- In0.625Ga0.375As/AlAs0.6875Sb0.3125 interface (substrate: GaSb(001)): ML-HSE06 + spin-orbit coupling (remark: this method failed a lab check) electron barrier from the first layer into the second 0.91 eV
- K2PbZnO4 (P2/c), neutral potassium-site vacancy, K-rich limit: ML-r2SCAN formation energy 3.57 eV
- Co2Sn3 (P63/mmc): ML-r2SCAN plasma frequency 3.65 eV
- Mg15SnTe16 (I-43m), at 300 K: ML-r2SCAN isotopically pure lattice thermal conductivity 4.2 W/(m K)
- Nb2W3Mo2 (I4/mmm): ML-r2SCAN shear modulus 116 GPa
- TaRu5Si4 (R-3m): ML-r2SCAN plasma frequency 4.21 eV
- titanium carbide (100) [Fm-3m]/bismuth vanadate (11-1) [C2/c] contact: ML-r²SCAN+rVV10 with HSE06 band edges (remark: this method failed a lab check) electron barrier 0.93 eV
- (110) Sc4BN surface (Cmmm): ML-r2SCAN work function 3.32 eV